Task: estimate the ML-r²SCAN result for tetragonal Cu₂PuSi₂ [I4/mmm].
Answer: plasma frequency ωp 2.6 eV

Q: What does ML-r2SCAN+rVV10 with HSE06 band edges give for Co(0001) on MgWO4(010) (wolframite structure)?
A: The electron barrier height is 0.7 eV.

Q: What does ML-r²SCAN give for cubic BiS₈V₄ [F-43m]?
A: The shear elastic modulus is 29 GPa.

Task: estimate the ML-r2SCAN with HSE06 band edges result for a thulium antisite on the tungsten site (Tm_W) in rhombohedral O₁₂Tm₆W [R-3] (in the growth that favours it most) (remark: further charges may be stable).
Answer: formation energy (EF = Eg/2) 1.8 eV

Task: estimate the ML-r²SCAN result for a neutral palladium vacancy (V_Pd) in trigonal Al₃Pd₂ [P-3m1] (Pd-rich).
Answer: E_f 2.7 eV

Task: estimate the ML-r²SCAN result for Nb4N5 on Ge(001).
Answer: specific interface energy γi 1.7 J m⁻²

Q: What does ML-r2SCAN+rVV10 give for monolayer ZrSe2 on Hf(0001)?
A: The energy per unit area to separate the interface into unrelaxed slabs is 2.4 J m⁻².

Q: What does ML-r2SCAN+D3 give for amorphous As33Ga13S37Se17 (remark: a learned potential made the glass)?
A: The energy of formation per atom is -0.2 eV atom⁻¹.

Q: What does ML-HSE06 give for amorphous Se-S-Sb-Si (36 at.% S, 11 at.% Sb and 9 at.% Si, balance Se) (remark: a learned potential made the glass)?
A: The predicted band gap excluding tail states is 2.2 eV.

Q: What does ML-r2SCAN+rVV10 give for monolayer PtS2 on HfN(100)?
A: The energy per unit area to separate the interface into unrelaxed slabs is 2.6 J m⁻².

Q: What does ML-r²SCAN give for tetragonal CsK₂O₄Tc [I-42m]?
A: The total (electronic + ionic) dielectric constant is 9.

Q: What does ML-HSE06 give for a cadmium vacancy (V_Cd) in tetragonal Ca₂CdS₄Zn [I-42m] (remark: further charges may be stable)?
A: The charge-state transition level (−1/0) referenced to the VBM is 1.3 eV.

Q: What does an ML model of a dielectric-dependent hybrid + SOC give for β-Al1.25In0.25Ga0.5O3/β-Al1.5Ga0.5O3 on β-Al0.75Ga1.25O3(−201) (remark: this method failed a lab check)?
A: The conduction band step from β-Al₁.₂₅In₀.₂₅Ga₀.₅O₃ to β-Al₁.₅Ga₀.₅O₃ is 0.5 eV.

Q: What does ML-r2SCAN+rVV10 give for amorphous Si₂₅.₉Al₇.₃La₇.₃O₃₀.₉N₂₈.₅ (remark: a learned potential made the glass)?
A: The ρ is 3.7 g/cm³.

Task: estimate the ML-r²SCAN result for a neutral zirconium vacancy (V_Zr) in orthorhombic P₂Zr₃ [Pnma] (Zr-rich).
Answer: E_f 2.6 eV

Q: What does ML-r²SCAN give for cubic InMgNi₂ [Fm-3m]?
A: The predicted band gap is 0.0 eV.

Q: What does ML-r2SCAN+U give for the monoclinic MnNH·NH₃(111) surface [P2₁/c]?
A: The IP is 3.7 eV.

Q: What does ML-r²SCAN give for monoclinic K₂O₅S₂ [P2₁/m]?
A: The r2SCAN-calculated ε_inf is 2.4.

Task: estimate the ML-r2SCAN+U result for Rb3MnO4 [P-1].
Answer: effective hole mass 12 m0

Task: estimate the ML-r2SCAN+rVV10 result for TiN(001) on Re-ended ReB2(0001) (rhenium diboride structure) (remark: this method failed a lab check).
Answer: work of separation W_sep 2.8 J m⁻²

Q: What does ML-r2SCAN+rVV10 with HSE06 band edges give for Pmc21 AlGaN2(010) [wurtzite (10-10)] on Fm-3m CsF(100)?
A: The valence band step from CsF to AlGaN₂ is 3.1 eV.

Q: What does ML-r2SCAN+rVV10 with HSE06 band edges give for the cubic PbSe (110)/TiO₂ (100) [P4₂/mnm] interface?
A: The valence band step from TiO₂ to PbSe is 3.0 eV.

Task: estimate the ML-r2SCAN+rVV10 result for Si2Te2H5C2N7 [P21].
Answer: effective hole mass 2.1 m0

Task: estimate the ML-r2SCAN+rVV10 result for bilayer V2PdSe6 (remark: this method failed a lab check).
Answer: ideal work of separation 0.38 J m⁻²

Task: estimate the ML-r2SCAN with HSE06 band edges result for a Ni₂P contact to c-BN (001) (remark: this method failed a lab check).
Answer: electron barrier height 3.3 eV

Q: What does ML-r²SCAN give for Na2Al9Ga2Ni8Rh2 [Pca21]?
A: The compression modulus is 69 GPa.

Q: What does ML-r²SCAN give for orthorhombic LiMg₂S₄Sb [Cmcm]?
A: The effective hole mass is 0.9 m0.

Task: estimate the ML-r2SCAN with HSE06's shift result for amorphous Si82Al9Te9 oxynitride with 16% N (remark: a learned potential made the glass; this method failed a lab check).
Answer: predicted Tauc gap energy ET 4.6 eV

Q: What does ML-r2SCAN+rVV10 with HSE06 band edges give for the orthorhombic LaAsTe (101)/hexagonal WSe₂ (0001) interface?
A: The valence band step from WSe₂ to LaAsTe is 0.8 eV.

Q: What does ML-r2SCAN on a learned potential's paths give for gold vacancy migration in orthorhombic AuTi₅ [Cmmm] (path: the easiest)?
A: The activation energy for migration is 2.0 eV.

Task: estimate the ML-r2SCAN+rVV10 result for a pair of Sn_Ge and Ge_Sn antisite defects in orthorhombic GeSSn [Pnna] (charge: 0).
Answer: energy cost of swapping two nearby atoms 0.6 eV

Q: What does ML-r²SCAN give for Sc5Sb4As [Im-3m]?
A: The plasma frequency ωp is 2.6 eV.